Surrogate-model predictions

- Pm-3m ScRh3(110) on Pnnm PtGe2(010): estimated r2SCAN+rVV10 work of separation 3.59 J/m²
- Y(0001)/B-terminated ScB2(11−21) interface: estimated r2SCAN+rVV10 (remark: this method has passed no lab check, and failed one on pairs that react) work of separation 3.85 J/m²